Estimates for ideal, clean interfaces

{"formula": "CaGeN₂(100) on top of cubic carbon(111)", "xc": "ML-r2SCAN+rVV10", "separation work [J/m2]": 4.1}
{"formula": "YCuS₂(001) on top of praseodymium oxysulfide (0001)", "xc": "ML-r2SCAN+rVV10", "separation work [J/m2]": 0.6}
{"formula": "hafnium nitride (100) on top of scandium diboride (0001)", "xc": "ML-r2SCAN+rVV10", "separation work [J/m2]": 4}
{"formula": "trimolybdenum silicide (100) on top of pentatungsten trisilicide (100)", "xc": "ML-r2SCAN+rVV10", "separation work [J/m2]": 4}
{"formula": "beryllium(10-11) on top of tantalum(100)", "xc": "ML-r2SCAN+rVV10", "separation work [J/m2]": 4}
{"formula": "AuSn₄(010) on top of indium monotelluride (110)", "xc": "ML-r2SCAN+rVV10", "separation work [J/m2]": 0.7}
{"formula": "neodymium monosulfide (100) on top of ditantalum boride (001)", "xc": "ML-r2SCAN+rVV10", "separation work [J/m2]": 2.4}
{"formula": "beryllium aluminate (101) on top of chromia(01-12)", "xc": "ML-r2SCAN+rVV10", "separation work [J/m2]": 2.7}
{"formula": "zirconium trisulfide (001) on top of beryllium silicon nitride (010)", "xc": "ML-r2SCAN+rVV10", "separation work [J/m2]": 0.3}
{"formula": "thallium iodide (010) on top of hexagonal molybdenum ditelluride (0001)", "xc": "ML-r2SCAN+rVV10", "separation work [J/m2]": 0.3}
{"formula": "silicon ditelluride (0001) on top of aluminum carbide (0001)", "xc": "ML-r2SCAN+rVV10", "remark": "this method failed a lab check: work of separation", "separation work [J/m2]": 0.5}
{"formula": "Sr₃SiO(100) on top of potassium magnesium hydride (110)", "xc": "ML-r2SCAN+rVV10", "separation work [J/m2]": 0.6}